Task: estimate the ML-r²SCANh result for AgRhMo2O8 (space group P-3m1).
Answer: bandgap calculated with spin–orbit coupling (SOC) 2.9 eV

Q: What does ML-DFT-r2SCAN give for Mo6CoNiS8 (space group P1)?
A: The spin polarization at EF is -6 %.

Q: What does ML-DFT-HSE06 give for MnMo2O10P2 (space group P1)?
A: The double refraction is 0.30.

Task: estimate the ML-DFT-r2SCAN result for Au2AgHf (space group Pmmn).
Answer: reflectivity for light of wavelength 633 nm 55 %

Task: estimate the ML-DFT-r2SCAN result for BiAu6Zr (space group P4/mmm).
Answer: ρλ along the most favorable axis 16 ×10⁻¹⁶ Ω m²

Q: What does ML-DFT-r2SCAN give for Zr6CSi (space group R-3m)?
A: The ρλ along the most favorable axis is 18 ×10⁻¹⁶ Ω m².

Task: estimate the ML-DFT-r2SCAN result for TaTiN2 (space group P4/mmm).
Answer: magnetic moment per atom 0.00 μB per atom

Q: What does ML-DFT-r2SCAN give for Tb3Cu4Si4 (space group Immm)?
A: The interband contribution to ε2 at 3 eV is 15.

Q: What does ML-DFT-r2SCAN give for Y3NiGa2Fe3 (space group P-62m)?
A: The interband contribution to ε2 at 0.5 eV is 54.

Task: estimate the ML-DFT-r2SCAN result for Rh5Pt5Fe5V2Nb3 (space group R3m).
Answer: K/G 2.6

Q: What does ML-DFT-r2SCAN give for ZnAlMg (space group C2/m)?
A: The density of states at the Fermi energy is 0.31 per eV per atom.

Q: What does ML-DFT-r2SCAN give for In3Si20Sn2 (space group C2/c)?
A: The volume is 22 Å³ per atom.